# Machine-learning estimates for known or invented materials

| Compound | Symmetry | Theory | Remark | Result |
|---|---|---|---|---|
| Au (111) contact on LaP (100) | - | ML-r²SCAN+rVV10 with HSE06 band edges | this method failed a lab check | hole barrier 0.40 eV |
| CsNaF$_2$ | R-3m, #166 | ML-r2SCAN meta-GGA | - | electron mass (along c) 0.51 m_e |